glassy Zr₀.₇₃Ti₀.₁₆Al₀.₁₁O₁.₉₄₅ by ML-r2SCAN+rVV10 (remark: a learned potential made the glass) → ρ 5.09 g/cm³